Machine-learning estimates for materials that may not exist (not first-principles results)

Q: What does ML-r²SCAN give for amorphous Si78La22 oxynitride with 27% N (remark: a learned potential made the glass)?
A: The formation energy E_f is -2.54 eV per atom.

Q: What does ML-r²SCAN give for a crystalline HfNiN₂/a-Al₂O₃ stack (remark: a learned potential made the glass; this method failed a lab check)?
A: The WF_eff is 3.87 eV.

Q: What does ML-r²SCAN give for amorphous Sn59Al41 oxide (remark: a learned potential made the glass)?
A: The static k value is 12.6.

Q: What does ML-r2SCAN with HSE06's shift give for amorphous B₂₃.₅Si₁₂.₃Hf₁.₅O₆₂.₈ (remark: a learned potential made the glass; this method failed a lab check)?
A: The estimated Tauc gap is 7.33 eV.

Task: estimate the ML-r²SCAN result for GaP(110) with a Mo₂N overlayer.
Answer: specific interfacial energy 1.29 J/m2

Task: estimate the ML-r2SCAN+D4 result for monoclinic Bi₂Se₂Te (Cm, No. 8).
Answer: average lattice thermal conductivity κ_L at 300 K without isotope scattering (Boltzmann transport equation, r2SCAN) 1.36 W/mK

Q: What does ML-r2SCAN with HSE06 band edges give for InGaAs₂(110) with a MoAl₅ overlayer (remark: this method failed a lab check)?
A: The barrier height Φ_Bn is -0.14 eV.

Q: What does ML-r²SCAN give for monoclinic Ca₂Si₅N₈ (Cc, No. 9)?
A: The high-frequency dielectric constant ε_∞ (r2SCAN) is 4.13.